{"formula": "AlAs0.125Sb0.875/ZnTe on InAs(110)", "xc": "ML-HSE06 with spin–orbit coupling", "remark": "this method failed a lab check", "electron barrier from the first layer into the second [eV]": 0.1}
{"formula": "interface of InP with CdSe0.375S0.625 (substrate: In0.375Ga0.625As(001))", "xc": "ML-HSE06 with spin–orbit coupling", "remark": "this method failed a lab check", "electron barrier from the first layer into the second [eV]": -0.3}
{"formula": "AlAs0.9375Sb0.0625/Al0.25Ga0.75As0.8125Sb0.1875 on InP(001)", "xc": "ML-HSE06 with spin–orbit coupling", "remark": "this method failed a lab check", "electron barrier from the first layer into the second [eV]": -0.1}
{"formula": "In0.25Ga0.75Sb/In0.0625Al0.9375Sb on In0.25Al0.75Sb(001)", "xc": "ML-HSE06 with spin–orbit coupling", "remark": "this method failed a lab check", "electron barrier from the first layer into the second [eV]": 0.7}